Machine-learning estimates, not calculations

compound  theory  remark  interfacial work of separation [J m-2]
Cmce Ga(111) on R-3c RhF3(10-14)  surrogate r2SCAN+rVV10  this method failed a lab check: work of separation  2.86
NbSe₃(10-1)/MoP(10-10) junction  surrogate r2SCAN+rVV10  -  0.41
SrHg(111)/CrB₄(100) junction  surrogate r2SCAN+rVV10  -  2.26
NaCl(110)/La₂TiO₅(001) junction  surrogate r2SCAN+rVV10  -  0.83
SiTe₂(0001)/Ag₂MoO₄(111) junction  surrogate r2SCAN+rVV10  this method failed a lab check: work of separation  0.51
Fm-3m Pt(111) on P-6m2 WC(10-11)  surrogate r2SCAN+rVV10  -  4.84
ZrRh₃(110)/CdTe(110) junction  surrogate r2SCAN+rVV10  this method failed a lab check: work of separation  2
GeS(001)/PbTe(110) junction  surrogate r2SCAN+rVV10  -  0.35
P63/mmc Ti2GaN(0001) on Fd-3m LaPt2(110)  surrogate r2SCAN+rVV10  -  4.04
CuAu(101) on Al2SiO5(101) (andalusite structure)  surrogate r2SCAN+rVV10  this method failed a lab check: a work of adhesion's change between two substrates  0.71
TiO(20-1)/LiGa(100) junction  surrogate r2SCAN+rVV10  -  1.53
MgAl₂Se₄(0001)/InVO₄(010) junction  surrogate r2SCAN+rVV10  -  0.3
Cu₃Au(111) on a ZrN(001) (rock salt structure) substrate  surrogate r2SCAN+rVV10  this method has passed no lab check, and failed one on pairs that react  2.3
R-3m KNdTe2(0001) on R-3m RbSmO2(10-14)  surrogate r2SCAN+rVV10  -  0.4
SrZnF₄(112)/SrWO₄(112) junction  surrogate r2SCAN+rVV10  -  1.18
Cmc21 Ge2ON2(110) on P63mc ZnO(10-10)  surrogate r2SCAN+rVV10  -  2.09
Pnnm CuSe2(010) on P63/mmc CuS(0001)  surrogate r2SCAN+rVV10  -  0.85
Mo(110) on MoC(10−11) (tungsten carbide structure)  surrogate r2SCAN+rVV10  this method has passed no lab check, and failed one on pairs that react  4.53
WB₂(10-12)/hexagonal NbN(10-11) junction  surrogate r2SCAN+rVV10  -  4.45
GdSb(100)/Ag₃Sn(001) junction  surrogate r2SCAN+rVV10  -  1.28
Sr(001) on a CeO₂(111) (fluorite structure) substrate  surrogate r2SCAN+rVV10  this method failed a lab check: a work of adhesion's change between two substrates  1.76
Ni₃S₂(10-11)/KZnF₃(100) junction  surrogate r2SCAN+rVV10  this method failed a lab check: work of separation  0.73
RbDyO₂(10-14)/ZnCN₂(110) junction  surrogate r2SCAN+rVV10  -  0.79
Mo₂B(211)/cubic CdS(100) junction  surrogate r2SCAN+rVV10  this method failed a lab check: work of separation  2.46
NiF₂(110)/cubic ZnS(110) junction  surrogate r2SCAN+rVV10  -  0.37
Mo₃Si(100)/Al(111) junction  surrogate r2SCAN+rVV10  -  3.94
Ti₂O(10-10)/ZrRu(110) junction  surrogate r2SCAN+rVV10  -  4.2
LaZn(100)/TiIr₃(100) junction  surrogate r2SCAN+rVV10  -  4.72
BaAg₂(121)/Au(111) junction  surrogate r2SCAN+rVV10  -  1.9
P4/mmm NbIr(101) on P3221 SiO2(01-11)  surrogate r2SCAN+rVV10  this method failed a lab check: work of separation  2.23
I4/mcm Zr2Ni(110) on Fm-3m Ca(111)  surrogate r2SCAN+rVV10  -  2.01
P-6m2 ZrTe(10-10) on I-42m Cu2CdGeTe4(001)  surrogate r2SCAN+rVV10  this method failed a lab check: work of separation  0.36